Calculated results with some random noise added

We ran approximate hybrid DFT (HSE06) on a complex of a carbon antisite on the silicon site and a fluorine-for-carbon substitution (CSi–FC) in 4H-SiC (space group P63mc, No. 186) and found that its (3-/-) CTL above the VBM is 3.34 eV.
We ran approximate hybrid DFT (HSE06) on W on Hf's site next to interstitial O in monoclinic HfO2 (space group P21/c) (remark: the host may rearrange around W_Hf–O_i(-3); the host may rearrange around W_Hf–O_i(-4)) and found that its (4-/3-) CTL above the VBM is 5.68 eV.